Task: estimate the ML-hybrid DFT (HSE06) result for F substituting for Se (FSe) in HgCd2Te2Se (Cmc21) (remark: further charges may be stable).
Answer: (+/0) charge transition level above the VBM 1.0 eV